Surrogate-model predictions

| Crystal | Symmetry | Case | Theory | Result |
|---|---|---|---|---|
| CaF2 | Fm-3m | Ti on Ca's site next to Ti on Ca's site | surrogate HSE | association energy for Ti(Ca)^2+ + Ti(Ca)^2+ → (Ti(Ca)-Ti(Ca))^4+ (isolated defects minus complex) -0.85 eV |
| cubic diamond (C) | - | B–F defect pair (B(C)–F(C)) | ML-HSE | association energy for B(C)^1- + F(C)^2+ → (B(C)-F(C))^1+ (isolated defects minus complex) 4.2 eV |
| sinoite (Si2N2O) | - | S–Cr defect pair (S(O)–Cr(i)) | estimated HSE | association energy for n-type limit, EF = Ec (isolated defects minus complex) 0.34 eV |
| As1 Ga1 | - | Se–vacancy defect pair (Se(As)–Vac(Ga)) | surrogate HSE | association energy for EF = Ev + Eg/2 (isolated defects minus complex) 1.39 eV |
| zircon-type ZrSiO4 | - | Na–Fe defect pair (Na(Zr)–Fe(i)) | ML-predicted HSE | association energy for Na(Zr)^2- + Fe(i)^2+ → (Na(Zr)-Fe(i))^0 (isolated defects minus complex) 3.54 eV |
| cubic Sc2O3 | - | La–O defect pair (La(Sc)–O(Sc)) | estimated HSE | association energy for La(Sc)^0 + O(Sc)^3- → (La(Sc)-O(Sc))^3- (isolated defects minus complex) 0.97 eV |
| monoclinic HfO2 | P21/c, monoclinic | Cu–K defect pair (Cu(i)–K(i)) | ML-estimated HSE | association energy for Cu(i)^1- + K(i)^1- → (Cu(i)-K(i))^2- (isolated defects minus complex) 0.31 eV |
| Ge | - | Cu–Li defect pair (Cu(i)–Li(i)) | ML-estimated HSE | association energy for Cu(i)^1+ + Li(i)^1+ + 2 e⁻ → (Cu(i)-Li(i))^0 (isolated defects minus complex) 0.08 eV |
| 3C-SiC | F-43m, cubic | Cd–Ga defect pair (Cd(C)–Ga(C)) | surrogate HSE | association energy for Cd(C)^0 + Ga(C)^0 → (Cd(C)-Ga(C))^0 (isolated defects minus complex) 1.08 eV |
| Cd1 Te1 | - | O–vacancy defect pair (O(Te)–Vac(Te)) | estimated HSE | association energy for neutral defects (isolated defects minus complex) 0.36 eV |
| α-Al2O3 | R-3c | P on Al's site next to W on Al's site | ML-HSE | association energy for P(Al)^2- + W(Al)^0 → (P(Al)-W(Al))^2- (isolated defects minus complex) 1.68 eV |
| c-BN | - | Ba–Cu defect pair (Ba(B)–Cu(i)) | ML-predicted HSE | association energy for Ba(B)^1+ + Cu(i)^2+ → (Ba(B)-Cu(i))^3+ (isolated defects minus complex) -0.16 eV |
| Si | - | Be–Li defect pair (Be(Si)–Li(i)) | ML-predicted HSE | association energy for Be(Si)^2- + Li(i)^1+ → (Be(Si)-Li(i))^1- (isolated defects minus complex) 0.98 eV |
| Mg1 O1 | - | As–Mn defect pair (As(O)–Mn(i)) | estimated HSE | association energy for As(O)^1+ + Mn(i)^3+ → (As(O)-Mn(i))^4+ (isolated defects minus complex) 0.29 eV |
| Ga1 N1 | - | Y–N defect pair (Y(Ga)–N(i)) | ML-HSE | association energy for Y(Ga)^0 + N(i)^0 → (Y(Ga)-N(i))^0 (isolated defects minus complex) 0.32 eV |
| α-quartz SiO2 | P3221, trigonal | P–C defect pair (P(O)–C(i)) | surrogate HSE | association energy for n-type limit, EF = Ec (isolated defects minus complex) -0.24 eV |
| zincblende ZnS | - | Al–K defect pair (Al(Zn)–K(i)) | surrogate HSE | association energy for n-type limit, EF = Ec (isolated defects minus complex) 0.72 eV |
| O1 Zn1 | - | Ti–Be defect pair (Ti(Zn)–Be(i)) | ML-predicted HSE | association energy for neutral defects (isolated defects minus complex) -0.52 eV |
| zinc-blende InP | F-43m | Sn on In's site next to Ta on In's site | ML-predicted HSE | association energy for Sn(In)^1+ + Ta(In)^0 → (Sn(In)-Ta(In))^1+ (isolated defects minus complex) 0.05 eV |
| bixbyite In2O3 | Ia-3 | As on O's site next to S on O's site | ML-predicted HSE | association energy for neutral defects (isolated defects minus complex) 0.65 eV |
| Ga1 Sb1 | - | C–Ti defect pair (C(Ga)–Ti(Ga)) | ML-estimated HSE | association energy for EF = Ev + Eg/2 (isolated defects minus complex) -0.09 eV |
| zincblende Si0.5Ge0.5 | - | C–N defect pair (C(Si)–N(i)), an ordered alloy | estimated HSE | association energy for C(Si)^0 + N(i)^1+ → (C(Si)-N(i))^1+ (isolated defects minus complex) 0.84 eV |
| rhombohedral LaAlO3 | R-3c, rhombohedral | Br–P defect pair (Br(O)–P(O)) | surrogate HSE | association energy for n-type limit, EF = Ec (isolated defects minus complex) 0.48 eV |
| β-Ga2O3 | C2/m | Be on Ga's site next to interstitial Cr | ML-estimated HSE | association energy for Be(Ga)^0 + Cr(i)^3+ → (Be(Ga)-Cr(i))^3+ (isolated defects minus complex) 1.56 eV |